Values estimated by a neural network (not simulated directly).

KTa0.25Nb0.75O3/PbZr0.75Sn0.25O3 on BiAl0.25Sc0.75O3(001)
functional: an ML model of a dielectric-dependent hybrid with spin–orbit coupling
remark: this method failed a lab check
CBO (PbZr0.75Sn0.25O3 relative to KTa0.25Nb0.75O3): 0.99 eV

β-(Al0.75Ga0.25)2O3/β-(Al0.375Ga0.625)2O3 heterojunction on β-Al0.5In0.25Ga1.25O3(001)
functional: an ML model of a dielectric-dependent hybrid with spin–orbit coupling
remark: this method failed a lab check
CBO (β-Al0.75Ga1.25O3 relative to β-Al1.5Ga0.5O3): -0.64 eV

β-(Al0.75In0.25)2O3/β-(Al0.75Ga0.25)2O3 heterojunction on β-Al0.25In0.25Ga1.5O3(010)
functional: an ML model of a dielectric-dependent hybrid with spin–orbit coupling
remark: this method failed a lab check
CBO (β-Al1.5Ga0.5O3 relative to β-Al1.5In0.5O3): 0.59 eV

SrSn0.25Ti0.75O3/LaYO3 heterojunction on SrTiO3(001)
functional: an ML model of a dielectric-dependent hybrid with spin–orbit coupling
remark: this method failed a lab check
CBO (LaYO3 relative to SrSn0.25Ti0.75O3): 3.15 eV

CaHfO3/SrZr0.75Ti0.25O3 heterojunction on GdScO3(001)
functional: an ML model of a dielectric-dependent hybrid with spin–orbit coupling
remark: this method failed a lab check
CBO (SrZr0.75Ti0.25O3 relative to CaHfO3): -1.79 eV

LaInO3/BiScO3 heterojunction on LaScO3(001)
functional: an ML model of a dielectric-dependent hybrid with spin–orbit coupling
remark: this method failed a lab check
CBO (BiScO3 relative to LaInO3): -0.81 eV

PbZr0.5Hf0.5O3/SrSnO3 heterojunction on KTaO3(001)
functional: an ML model of a dielectric-dependent hybrid with spin–orbit coupling
remark: this method failed a lab check
CBO (SrSnO3 relative to PbZr0.5Hf0.5O3): 0.01 eV

La0.5Bi0.5InO3/PbHfO3 on SrZr0.75Ti0.25O3(001)
functional: an ML model of a dielectric-dependent hybrid with spin–orbit coupling
remark: this method failed a lab check
CBO (PbHfO3 relative to La0.5Bi0.5InO3): -0.49 eV

β-(Al0.75In0.25)2O3/β-(Al0.625Ga0.375)2O3 heterojunction on β-Al0.75Ga1.25O3(010)
functional: an ML model of a dielectric-dependent hybrid with spin–orbit coupling
remark: this method failed a lab check
CBO (β-Al1.25Ga0.75O3 relative to β-Al1.5In0.5O3): 0.60 eV

K0.5Ag0.5Nb0.5Sb0.5O3/LaSc0.25Y0.75O3 heterojunction on SrTiO3(001)
functional: an ML model of a dielectric-dependent hybrid with spin–orbit coupling
remark: this method failed a lab check
CBO (LaSc0.25Y0.75O3 relative to K0.5Ag0.5Nb0.5Sb0.5O3): 2.64 eV

LaAlO3/CaSnO3 on La0.5Bi0.5Ga0.75Sc0.25O3(001)
functional: an ML model of a dielectric-dependent hybrid with spin–orbit coupling
remark: this method failed a lab check
CBO (CaSnO3 relative to LaAlO3): -1.08 eV

NaSbO3/PbHf0.25Ti0.75O3 heterojunction on PbSnO3(001)
functional: an ML model of a dielectric-dependent hybrid with spin–orbit coupling
remark: this method failed a lab check
CBO (PbHf0.25Ti0.75O3 relative to NaSbO3): 1.32 eV

β-Al0.75In0.5Ga0.75O3/β-Al1.25In0.5Ga0.25O3 heterojunction on β-In0.25Ga1.75O3(010)
functional: an ML model of a dielectric-dependent hybrid with spin–orbit coupling
remark: this method failed a lab check
CBO (β-Al1.25In0.5Ga0.25O3 relative to β-Al0.75In0.5Ga0.75O3): 0.43 eV

SrHfO3/PbZr0.25Ti0.75O3 heterojunction on La0.5Bi0.5In0.5Lu0.5O3(001)
functional: an ML model of a dielectric-dependent hybrid with spin–orbit coupling
remark: this method failed a lab check
CBO (PbZr0.25Ti0.75O3 relative to SrHfO3): -2.58 eV

β-AlGaO3/β-Al0.75In0.5Ga0.75O3 on β-Ga2O3(−201)
functional: an ML model of a dielectric-dependent hybrid with spin–orbit coupling
remark: this method failed a lab check
CBO (β-Al0.75In0.5Ga0.75O3 relative to β-AlGaO3): -0.64 eV

β-AlGaO3/β-Al1.5In0.25Ga0.25O3 heterojunction on β-Al0.5Ga1.5O3(001)
functional: an ML model of a dielectric-dependent hybrid with spin–orbit coupling
remark: this method failed a lab check
CBO (β-Al1.5In0.25Ga0.25O3 relative to β-AlGaO3): -0.06 eV